formula & space group & case & functional & result \\
\hline
Ti2N2O & #71 & - & ML-DFT-r2SCAN & ZPVE 77 meV atom⁻¹ \\
Ba2AlS4 & P21/m & - & ML-r2SCAN+rVV10 & theoretical minimum κL 0.537 W/m-K \\
PtGe2O6 & #60 & - & ML-DFT-r2SCAN & energy distance from the lowest conduction band to the next 0.18 eV \\
Pt3Ni3Ti2 & #47 & - & ML-DFT-r2SCAN & interband part of Im ε(ω) at a photon energy of 3 eV 26.4 \\
potassium cadmium trichloride & #14 & - & ML-r2SCAN+rVV10 & Poisson's ratio 0.312 \\
GdAu2Si2 & I4/mmm & - & ML-DFT-r2SCAN & average interband contribution to Im(ε) in the 800–2500 nm range 24.5 \\
Ca8As3PI4 & #166 & - & ML-r2SCAN+rVV10 & hole effective mass along the c axis 2.81 mₑ \\
LaYZnAl & F-43m & - & ML-DFT-r2SCAN & reflectance at the dip minimum 54.0 % \\
TaRhCu & Pmna & - & ML-DFT-r2SCAN & unscreened intraband plasma energy 4.14 eV \\
NaCaPd8Al2 & P-6m2 & - & ML-DFT-r2SCAN & spectral reflectance R(λ) at 650 nm 58.4 % \\
YMg2O & I4/mmm & - & ML-DFT-r2SCAN & square root of the mean-square Fermi velocity 6.27 ×10⁵ m/s \\
Be3IrY2Ge4 & #115 & - & ML-DFT-r2SCAN & unscreened intraband plasma energy 4.14 eV \\
magnesium selenide & #181 & - & ML-r2SCAN and r2SCAN+rVV10 & ionic permittivity 5.2 \\
ZnCo4 & #71 & - & ML-DFT-r2SCAN & reflectance at the dip minimum 53.6 % \\
K2CaCuSb6O12 & #2 & - & ML-DFT-r2SCAN & energy distance to the next-lowest conduction band with the same spin orientation 1.03 eV \\
MgSr2H6O6 & #146 & - & ML-r2SCAN+U & longitudinal acoustic velocity 5.52 km s⁻¹ \\
TiMnTe4 & #10 & - & ML-r2SCAN+rVV10 & density ρ 6.13 g/cc \\
NaHgS3C3N3 & #11 & - & ML-r2SCAN shifted to the HSE06 gap & Abbe number 13.5 \\
MnRb2Cl5 & #107 & at 300 K & ML-r2SCAN+U & phonon thermal diffusivity 0.42 mm²/s \\
Au3Pt8Mo2Cu3 & #139 & - & ML-DFT-r2SCAN & elastic constant C44 78.5 GPa \\
Ga2GeS4 & Cccm & - & ML-r2SCAN shifted to the HSE06 gap & Abbe number 8.2 \\
Sr2MgSi2O7 & P-421m & - & ML-DFT-r2SCAN & effective mass of conduction electrons within the a–b plane 0.46 mₑ \\
Fe2NaS3 & #11 & - & ML-r2SCAN and HSE06 & wavenumber ν̃ of the most intense IR line 318 cm⁻¹ \\
Np3Co2B4C3 & R-3m & - & ML-DFT-r2SCAN & vibrational Helmholtz free energy at 200 K 62.1 meV atom⁻¹ \\